Ti_Al in La2ScAlO6 in P21/c (at the defect's most favorable μ limit) was studied in ML-r2SCAN with HSE06 band edges (remark: further charges may be stable), where its ΔH_f (E_F = E_VBM + E_g/2) equals -0.61 eV.
amorphous W–Ti–Sc–O (19.6 at.% W, 4.6 at.% Ti, 3 at.% Sc and 72.7 at.% O) was studied in ML-r2SCAN+rVV10 (remark: a learned potential made the glass), where its E-modulus equals 44.9 GPa.
Within ML-RPBE, the (231) Mg9Zr12CuRu surface in Ima2 is found to have a ΔE_CH3* (RPBE) of 0.04 eV.
the NiGa/BeTe(110) metal-semiconductor junction was studied in ML-r2SCAN, where its specific interfacial energy equals 1.08 J/m2.